Machine-learning estimates for known or invented materials (not calculations):

With ML-r²SCAN with HSE06's shift, we obtain for amorphous B51Si49 oxynitride with 10% N (remark: a learned potential made the glass; this method failed a lab check) an estimated Tauc gap of 6.27 eV. Calculations on calcium tellurite (#4) with ML-HSE yield an electronic permittivity of 3.15. With ML-r²SCAN+rVV10, we obtain for Mg$_{2}$P$_{2}$Te$_{6}$ (#14) a formation energy of -0.37 eV/atom. With ML-r²SCAN, we obtain for a neutral Ba vacancy in BaZrO3 (I4/mcm) (Ba-rich) a formation energy of 9.52 eV. Calculations on GeNb$_{2}$O$_{6}$ (#9) with ML-r²SCAN yield a static dielectric constant of 38.8. With ML-r²SCAN+U+rVV10 and HSE06, we obtain for cesium nickel fluoride (#194) a static dielectric constant of 5.94. With ML-HSE, we obtain for In$_\text{Cd}$ in cadmium aluminate (#227) (remark: further charges may be stable) a transition level above valence band (+1/0) of 4.46 eV. Calculations on Na2ReF9 (P-62m) with ML-r²SCAN yield a mean electron effective mass of 18.4 m_e. Calculations on P-3m1 BaMg2Bi2(0001) on R-3c NdAlO3(10-14) with ML-r²SCAN+rVV10 (remark: this method failed a lab check) yield a work of separation of 1.00 J/m². With ML-r²SCAN+rVV10, we obtain for amorphous La$_{0.82}$Si$_{0.18}$O$_{1.59}$ (remark: a learned potential made the glass) a density of 5.79 g/cm³. With ML-r²SCAN+rVV10, we obtain for a (100)-oriented surface of MgGa$_{2}$SnAs$_{4}$ (#82) a surface energy of 0.88 J/m2. With ML-r²SCAN+rVV10, we obtain for amorphous bismuth tungsten silicon oxynitride (W/(Bi+W+Si) = 0.21, Si/(Bi+W+Si) = 0.17, N/(N+O) = 0.22) (remark: a learned potential made the glass) a formation energy of -1.64 eV/atom.